Formula & Theory & Interface energy E$_{int}$ [J/m2] \\
\hline
W$_5$Si$_3$/4H-SiC(0001) stack & ML-r2SCAN meta-GGA & 2.24 \\
VNi$_3$/InP(110) stack & ML-r2SCAN meta-GGA & 0.56 \\
CoAl/InAlP$_2$(110) stack & ML-r2SCAN meta-GGA & 1.32 \\
Rh$_2$Ge/Si(100) stack, with segregated Bi & ML-r2SCAN meta-GGA & -0.16 \\
TiRh3 on SiGe(001) & ML-r2SCAN meta-GGA & -0.61 \\
Cu$_2$As/ZnO(0001) stack & ML-r2SCAN meta-GGA & 0.90 \\
Ni$_5$Ga$_3$/4H-SiC(000$\bar{1}$) stack & ML-r2SCAN meta-GGA & 1.41 \\
ScPd$_3$/AlGaN$_2$(10$\bar{1}$0) stack & ML-r2SCAN meta-GGA & 0.95 \\
NiSb$_2$/3C-SiC(110) stack & ML-r2SCAN meta-GGA & 2.19 \\
PdSb2 on AlSb(001) & ML-r2SCAN meta-GGA & 0.73 \\
Ti$_3$SiC$_2$/CdZnTe$_2$(001) stack & ML-r2SCAN meta-GGA & -0.82 \\
Zr$_5$Si$_3$/CdTe(110) stack & ML-r2SCAN meta-GGA & 0.57 \\
VPt/AlP(001) stack & ML-r2SCAN meta-GGA & 0.83 \\
Co$_2$Si/6H-SiC(0001) stack & ML-r2SCAN meta-GGA & 1.97 \\
Zr$_2$Ni/ZnO(000$\bar{1}$) stack & ML-r2SCAN meta-GGA & -5.59 \\
Nb$_4$N$_5$/Si(111) stack, with segregated Hf & ML-r2SCAN meta-GGA & 0.69 \\